Machine-learning estimates, not calculations

Interstitial N atoms in charge state -1 in SiC (3C) was studied in surrogate r2SCAN, where its hopping barrier for long-range diffusion equals 2.31 eV.